## Sc3RhSi3 (Pnma)
ML-r2SCAN results
bulk elastic modulus: 124 GPa

## orthorhombic aluminum titanium oxide (Al$_{2}$TiO$_{5}$) (Pnma)
ML-r2SCAN results
average linear thermal expansion coefficient at room temperature: 4.9 ppm/K

## monoclinic intermetallic YRh$_{5}$Al$_{2}$ (P2$_{1}$/c), (0 1 0) slab
ML-r2SCAN results
vacuum work function: 4.26 eV

## delafossite PtCoO$_{2}$ (0001) on top of tetragonal MgF$_{2}$ (110)
ML-r²SCAN+rVV10 with HSE06 band edges results
remark: this method failed a lab check
φ$_{Bn}$: 3.27 eV

## rhombohedral CsSbTe$_{2}$ (R3m), (01-15) slab
ML-RPBE results
chlorine adsorption energy calculated with the RPBE functional: -0.35 eV

## orthorhombic ordered Hf$_{0.5}$Ti$_{1.5}$Sb (Amm2)
ML-r2SCAN results
resistivity ρ at 300 K: 55 μΩ·cm

## Gd3Ti3Re2O14 (Cmcm)
ML-r2SCAN results
average linear thermal expansion coefficient at room temperature: 7.0 ppm/K

## melt-quenched amorphous Co$_{57}$Zr$_{28}$B$_{15}$
ML-r2SCAN results
remark: a learned potential made the glass; the modulus is about 15% above a fully relaxed glass's
elastic modulus: 134 GPa